Estimated by a model fitted to DFT

Task: estimate the surrogate HSE06 result for aluminum incorporated on the silicon sublattice adjacent to indium incorporated on the silicon sublattice in Si₂N₂O (space group Cmc2₁, orthorhombic).
Answer: complex binding energy (energy cost of separating the pair) for neutral defects 0.43 eV

Q: What does estimated HSE06 give for C on N's site next to Sb on Ga's site in wurtzite GaN (space group P63mc)?
A: The complex binding energy (energy cost of separating the pair) for Fermi level in the middle of the gap is 1.55 eV.

Q: What does ML-estimated HSE06 give for titanium incorporated on the molybdenum sublattice adjacent to a fluorine interstitial in molybdenite (MoS₂) (space group P6₃/mmc, hexagonal)?
A: The complex binding energy (energy cost of separating the pair) for Ti_Mo⁻² + Fᵢ⁻¹ ⇌ (Ti_Mo–Fᵢ)⁻³ is -0.66 eV.

Q: What does ML-predicted r²SCAN give for diffusion of silicon-site manganese via silicon vacancies in TiSi₂ (space group Fddd, orthorhombic) (C54)?
A: The migration barrier is 1.14 eV.